Re(0001)/KCl(001) (rock salt type) stack
functional: ML-r²SCAN+rVV10 with HSE06 band edges
electron barrier: 2.78 eV